Q: What does ML-r2SCAN give for ordered Ba0.5Ca0.5Mg7O8 (110) [Fm-3m]?
A: The ionization energy is 4.33 eV.

Q: What does ML-r2SCAN give for GaPO3ClF (10-12) [P3]?
A: The ionization energy is 8.21 eV.

Q: What does ML-r2SCAN give for the (100) surface of LiTaSF4 [Imm2]?
A: The ionization energy is 7.57 eV.

Task: estimate the ML-r2SCAN result for a (0001)-oriented surface of LaOI (lanthanum oxyiodide) [R-3m].
Answer: ionization energy 6.67 eV

Q: What does ML-r2SCAN+rVV10 give for a (101)-oriented surface of AgBiSe2 (silver bismuth selenide) [P41212]?
A: The ionization energy is 5.09 eV.

Task: estimate the ML-r2SCAN result for the (151) surface of AgAl11O17 [Cmcm].
Answer: ionization energy 5.73 eV

Task: estimate the ML-r2SCAN result for the (1-10) surface of Ca3Mg4CuF17 [P-1].
Answer: ionization energy 8.29 eV

Task: estimate the ML-r2SCAN+rVV10 result for a (001)-oriented surface of Ag3ScS3 (silver scandium sulfide) [P21/m].
Answer: ionization energy 5.51 eV

Task: estimate the ML-r2SCAN result for a (001)-oriented surface of CsAgI2 (cesium silver iodide) [Cmcm].
Answer: ionization energy 5.43 eV

Q: What does ML-r2SCAN give for the (001) surface of InAg7PbF12 [I212121]?
A: The ionization energy is 6.09 eV.

Q: What does ML-r2SCAN give for the (001) surface of TmRuO4 [I41/a] (remark: 4f levels left out)?
A: The ionization energy is 6.16 eV.

Task: estimate the ML-r2SCAN result for ordered Rb0.5Li0.5F (11-28) [P63/mmc].
Answer: ionization energy 6.24 eV

Task: estimate the ML-r2SCAN+rVV10 result for AlBrF2 (001) [C2/m].
Answer: ionization energy 7.97 eV

Task: estimate the ML-r2SCAN+rVV10 result for barium tungstate-II (001).
Answer: ionization energy 6.14 eV

Q: What does ML-r2SCAN give for a (110)-oriented surface of LiGaC (lithium gallium carbide) [F-43m]?
A: The ionization energy is 3.49 eV.

Task: estimate the ML-r2SCAN result for the (10-10) surface of Sr3Ca3In4Te2O18 [P321].
Answer: ionization energy 5.73 eV

Q: What does ML-r2SCAN+rVV10 give for a (100)-oriented surface of Pr2PtS5 (praseodymium platinum sulfide) [Pbam] (remark: 4f levels left out)?
A: The ionization energy is 5.75 eV.

Task: estimate the ML-r2SCAN+rVV10 result for Li2HfSe2S (123) [Immm].
Answer: ionization energy 5.63 eV

Q: What does ML-r2SCAN give for a (110)-oriented surface of Ag2Mg4O13 (silver magnesium oxide) [P-1]?
A: The ionization energy is 5.83 eV.

Task: estimate the ML-r2SCAN result for a (11-2)-oriented surface of Nd2FeO4 (neodymium iron oxide) [C2/m] (remark: 4f levels left out).
Answer: ionization energy 3.27 eV

Q: What does ML-r2SCAN give for the (1-10) surface of CaMg3Sc4C4Br4 [P-1]?
A: The ionization energy is 3.84 eV.

Task: estimate the ML-r2SCAN+rVV10 result for a (210)-oriented surface of CsK2TaTe4 (cesium potassium tantalum telluride) [Pnma].
Answer: ionization energy 4.47 eV

Task: estimate the ML-r2SCAN+rVV10 result for Nd2Ac4O6Te3 (010) [Pmn21] (remark: 4f levels left out).
Answer: ionization energy 5.05 eV

Task: estimate the ML-r2SCAN result for a (130)-oriented surface of Sr2Sb2O7 (strontium pyroantimonate) [Imma].
Answer: ionization energy 5.43 eV

Task: estimate the ML-r2SCAN result for the (110) surface of Tl2PdSnSe4 [I4/mcm].
Answer: ionization energy 4.41 eV

Task: estimate the ML-r2SCAN+U result for the (010) surface of Ni15VSi8O32 [Cm].
Answer: ionization energy 4.68 eV

Task: estimate the ML-r2SCAN+rVV10 result for a (0001)-oriented surface of K2In4O7 (potassium indium oxide) [P-31m].
Answer: ionization energy 3.20 eV

Q: What does ML-r2SCAN+U give for NiCO2 (10-1) [P21]?
A: The ionization energy is 6.31 eV.

Q: What does ML-r2SCAN+rVV10 give for Ca15Mg6Sb4As2Te12 (102) [C2/m]?
A: The ionization energy is 4.18 eV.

Q: What does ML-r2SCAN give for the (001) surface of LiAlGe6 [P-1]?
A: The ionization energy is 4.23 eV.

Task: estimate the ML-r2SCAN result for the (011) surface of Cs6K2Mo2PbO9 [P21/c].
Answer: ionization energy 1.64 eV

Task: estimate the ML-r2SCAN+rVV10 result for a (122)-oriented surface of Ca4Bi6O13 (calcium bismuth oxide) [Amm2].
Answer: ionization energy 5.04 eV